{"formula": "BIr", "sg": "Cmcm", "case": "neutral point defect V_{Ir}, iridium-rich environment", "xc": "ML-DFT (r2SCAN)", "E_f [eV]": 2.74}
{"formula": "AuNi2Zr2", "sg": "Cmcm", "case": "neutral point defect V_{Ni}, nickel-rich environment", "xc": "ML-DFT (r2SCAN)", "E_f [eV]": 1.51}
{"formula": "Cr2ZrO7", "sg": "Pnnm", "case": "neutral Cr vacancy, Cr-rich", "xc": "ML-r²SCAN+U", "E_f [eV]": 8.31}
{"formula": "Fe4Na5O24P5Se", "sg": "I-4c2", "case": "neutral point defect V_{O}, oxygen-rich environment", "xc": "ML-r²SCAN+rVV10", "E_f [eV]": 1.36}